All results below come from a machine-learned surrogate that estimates what the named method would give; none is a calculation or measurement. Some random noise has been added.

For a pair of adjacent defects in Ge comprising Pt on the Ge sublattice and S substituting for Ge, we find the ML-predicted HSE06 neutral complex binding energy to be about 1.6 eV.
ML-predicted HSE06 puts the pairwise binding energy for the Nb_B substitutional defect as a nearest neighbour of interstitial Ru in cubic BN (remark: all defects neutral) at 0.54 eV.
In this work, the neutral-state binding energy for an empty O lattice site and Bi occupying one O site side by side in crystalline InGaZnO4, with Ga and Zn ordered in rows at the ML-predicted HSE06 level is 1.9 eV.
The ML-predicted r2SCAN functional places the bulk-to-interface segregation energy for Cu at an interstitial site at the interface of Si(110) with an overlayer of FeB4 (relaxed from COD 1512396) (remark: an idealized interface) at about -1.3 eV.
The predicted binding energy (cost of moving the two defects far apart, all species neutral) for an interstitial F atom and the Sb-on-O substitution side by side in θ-Al2O3, using ML-predicted HSE06, is 1.6 eV.
Using ML-predicted r2SCAN, we find that the solute segregation energy (energy with the dopant at its preferred interface site less that with it in the semiconductor) for Mo at an interstitial site where Rh2Si (Co2Si type) meets SiGe(001) (remark: an idealized interface) is about -2.5 eV.
Result for a vacancy with two B on neighbouring lattice sites in Ge with interstitial F attached, ML-predicted HSE06 level, neutral-interstitial binding energy: about 2.9 eV.
Note on a complex of one Bi atom in place of a host Ge atom and an extra O atom between lattice sites at nearest-neighbour separation in SiGe: neutral-pair binding energy (positive when the pair is more stable than its separate neutral parts) with ML-predicted HSE06 is about 0.59 eV.
In ML-predicted HSE06, the pairwise binding energy associated with the Sr_Al substitutional defect directly beside one Au atom in an interstitial position in AlN (P63mc) (remark: all defects neutral) is 1.7 eV.
Density functional theory with ML-predicted HSE06 puts the binding energy (cost of moving the two defects far apart, all species neutral) for the N_i defect paired with the Mg_Zn substitutional defect at nearest-neighbour distance in zinc-blende ZnTe at about 0.8 eV.
For reference, the ML-predicted r2SCAN bulk-to-interface segregation energy for a substitutional S atom in the interfacial region of V4As3/Si(111) (remark: an idealized interface) is about -2.4 eV.
Result for the interface between Au(001) and zircon-type ZrSiO4(101) containing 1.1e15 atoms/cm² of S (remark: not checked against measurements), ML-predicted r2SCAN level, relaxed work of separation: 0.29 J/m2.
Going by ML-predicted HSE06, the pair binding energy for an interstitial Zn atom with a single Ga atom replacing Si as its nearest neighbour in SiGe, ordered as zinc blende (the real alloy is random) (remark: all defects neutral) should be 1.3 eV.
Next is the first-neighbour pair formed by Bi on a host lattice site and interstitial Ni in Ge (Fd-3m), where ML-predicted HSE06 puts the pairing energy (isolated neutral defects minus neutral pair, positive if bound) at 0.37 eV.
Next is a defect pair in monolayer WSe2 with one Na atom in place of a host W atom next to S on the Se sublattice (remark: all defects neutral), where ML-predicted HSE06 puts the pairwise binding energy at about 0.47 eV.
For the solute segregation energy (energy with the dopant at its preferred interface site less that with it in the semiconductor) of the V/Ge(001) heterointerface hosting the Si_Ge substitutional defect (remark: an idealized interface), ML-predicted r2SCAN yields -0.2 eV.
